formula & symmetry & case & functional & filled surface states above valence top [eV] \\
\hline
Sr3Sc2O5F2 & I4/mmm & (101) surface & ML-r2SCAN & 0.155 \\
RbCrO3F & P21/c & (001) surface & ML-r2SCAN & 0.139 \\
Li6O2(O2) & P2/m & (001) surface & ML-r2SCAN & 0.211 \\
Mg5Ta4O15 & P-3c1 & (10-10) surface & ML-r2SCAN & 0.187 \\
LuKO2 & R-3m & (01-15) surface & ML-r2SCAN & 0.231 \\
RbCoPuCl6 & P312 & (0001) surface & ML-r2SCAN+U & 0.176 \\
silicon diselenide(110) surface & I$\bar{4}$2d & - & ML-r2SCAN & 0.350 \\
C$_{4}$H$_{14}$F$_{2}$N$_{2}$O$_{10}$P$_{2}$Nb$_{2}$(10$\bar{2}$) surface & P$\bar{1}$ & - & ML-r2SCAN+rVV10 & 0.327 \\
V$_{2}$NdKO$_{8}$(131) surface & C2/m & - & ML-r2SCAN & 0.349 \\
ScGaTeO$_{6}$(110) surface & P4$_{2}$nm & - & ML-r2SCAN & 0.70 \\
C15H8OCl4 & P1 & (010) surface & ML-r2SCAN & 0.178 \\
BaGeSb$_{2}$O$_{8}$(11$\bar{2}$) surface & C2/m & - & ML-r2SCAN & 0.483 \\
La3AcO6 & R-3 & (11-20) surface & ML-r2SCAN & 0.292 \\
VY$_{3}$O$_{6}$(110) surface & Cmc2$_{1}$ & - & ML-r2SCAN+U & 0.173 \\
calcium sulfide(110) surface & Fm$\bar{3}$m & - & ML-r2SCAN+rVV10 & 0.482 \\
PO$_{3}$(001) surface & C2/m & - & ML-r2SCAN+rVV10 & 0.232 \\
Mg2P2O7 & C2/m & (010) surface & ML-r2SCAN & 0.274 \\
Mn$_{2}$GeS$_{4}$(110) surface & Cmmm & - & ML-r2SCAN & 0.293 \\
V$_{2}$TlCsO$_{7}$(110) surface & P2$_{1}$/c & - & ML-r2SCAN & 0.423 \\
tantalum trioxide(010) surface & C2/m & - & ML-r2SCAN+rVV10 & 0.544 \\
SnBeAg$_{2}$Se$_{4}$(312) surface & I$\bar{4}$ & - & ML-r2SCAN+rVV10 & 0.252 \\
CuSmCaO$_{3}$(130) surface & Cmcm & - & ML-r2SCAN & 0.405 \\
LaAsO4 & Cmcm & (111) surface & ML-r2SCAN+U & 0.312 \\
yttrium borate(10$\bar{1}$0) surface & P6$_{3}$cm & - & ML-r2SCAN & 0.227 \\